Every entry in this file is a machine-learned estimate of what the listed functional would return, not a calculated or measured result. Some random noise has been added.

For the segregation energy (energy change on moving the dopant from inside the semiconductor to its most stable interface site) for an extra W atom between lattice sites sitting between the Ni3Si film and the Ge(111) surface (remark: an idealized interface), the surrogate r2SCAN value is -2.8 eV.
If you need the best-site segregation energy (interface minus semiconductor interior) for the NbB2 (AlB2 type)/Si(110) heterointerface hosting Mg occupying one Si site (remark: an idealized interface), surrogate r2SCAN gives -3.2 eV.
For Ag at an interstitial site sitting between the Gd3Si5 (AlB2 type with ordered vacancies) film and the Si(110) surface (remark: an idealized interface), the dopant segregation energy (positive if the dopant prefers the semiconductor interior to every interface site) expected from surrogate r2SCAN is -2.2 eV.
Surrogate r2SCAN segregation energy (dopant energy at the best interface site minus that inside the semiconductor) for Be on the Si sublattice at the plane of contact between PdSn4 and Si(110) (remark: an idealized interface): about -1.48 eV.
We consider C occupying one Ge site at the interface that Ge(110) forms with LaCu2 (relaxed from COD 1524225) (remark: an idealized interface), for which the surrogate r2SCAN dopant segregation energy (positive if the dopant prefers the semiconductor interior to every interface site) is about -1.3 eV.
